Output of a DFT surrogate:

PdAuZn6 (P4/mmm) was studied in ML-DFT (r2SCAN), where its bulk modulus (K) equals 125 GPa. Within ML-DFT (r2SCAN), CuInY2O8 (C2/c) is found to have a Frohlich coupling strength for holes of 4.1. A neutral vacancy on the Te sublattice in AlMo4Te4Se4 (F-43m) (Te-rich) was studied in ML-DFT (r2SCAN), where its formation energy before geometry optimization equals 3.18 eV. MnIn2Ni4Ge2 (I4/mmm) was studied in ML-DFT (r2SCAN), where its bulk modulus (K) equals 125 GPa.